Estimated by a model fitted to DFT

estimated r2SCAN gives Se_O with a neighbouring V_O, q = +2 in HfO2 [P21/c] (monoclinic) a migration energy of 2.73 eV.
ML-r2SCAN gives the +2 state of diffusing S interstitials in SiO2 (α-quartz) a diffusion barrier of 0.94 eV.
ML-estimated r2SCAN gives substitutional P on the Co sublattice diffusing with a Co vacancy in fluorite-type CoSi2 a migration barrier of 2.88 eV.
ML-predicted r2SCAN predicts that Re on Y moving with a neighbouring V_Y carrying total charge -2 in rhombohedral YOF has a migration barrier of 3.43 eV.
estimated HSE06 predicts that migration of interstitial Br in WS2 [P63/mmc] (bulk 2H, charge +1) has an energy barrier for diffusion (excluding formation) of 1.25 eV.
estimated r2SCAN gives interstitial B diffusion in Si2N2O [Cmc21] (orthorhombic, charge +1) a diffusion barrier of 1.52 eV.
ML-predicted HSE06 gives Cr_i, q = +1 in Si (diamond-cubic) a rate-limiting migration barrier of 0.78 eV.
ML-predicted HSE06 predicts that interstitial Zr atoms in the +2 charge state in SiGe [F-43m] (ordered zinc-blende) has an energy barrier for diffusion (excluding formation) of 1.89 eV.
surrogate r2SCAN gives Pd_i, q = 0 in LaAlO3 (rhombohedral) an energy barrier for diffusion (excluding formation) of 1.29 eV.
surrogate r2SCAN predicts that S migration by the vacancy mechanism in ZnTe [F-43m] (zinc-blende, on Te's site, paired with a vacancy of Te, charge +2) has a migration enthalpy of 1.45 eV.
estimated r2SCAN gives interstitial Sc atoms [+3] in Ga2O3 (β-phase) a migration barrier of 0.89 eV.
estimated r2SCAN predicts that B atom at an interstitial site carrying total charge +1 in Y3Al5O12 (garnet) has a migration energy of 1.32 eV.